Learned estimates of DFT results.

monolayer WSSe (S side down) contacted by indium(001) | ML-r2SCAN+rVV10 | unrelaxed interfacial cleavage energy: 0.39 J/m2
ZnO-In2O3-Ga2O3 glass (29.7 mol% In2O3 and 8.3 mol% Ga2O3, balance ZnO) | ML-r²SCAN (remark: a learned potential made the glass) | static dielectric constant ε0: 14.3
Pt2Sn3 in contact with cadmium telluride (001) | ML-r²SCAN | interfacial energy γ: 0.66 J/m2
Ge50S50 glass | ML-r2SCAN+D3 (remark: a learned potential made the glass) | predicted Eg excluding tail states: 1.70 eV
zirconium iron oxide (ZrFeO3) [No. 62], (1 2 1) face | ML-r2SCAN+U | ionization energy: 4.64 eV
β-Al2O3–β-(Al0.75Ga0.25)2O3 heterointerface (substrate: β-AlGaO3(010)) | an ML model of a dielectric-dependent hybrid + spin-orbit coupling (remark: this method failed a lab check) | conduction band step from β-Al2O3 to β-Al1.5Ga0.5O3: -0.54 eV
a-Zr0.6Hf0.4O1.22P0.52–Si3Ge interface | ML-r2SCAN with hybrid band edges (remark: a learned potential made the glass; this method failed a lab check) | conduction band offset (Zr0.6Hf0.4O1.22P0.52 relative to Si3Ge): 0.92 eV
Ba2SnAs2S6O2 [R-3m] | ML-HSE06 | predicted bandgap energy: 2.10 eV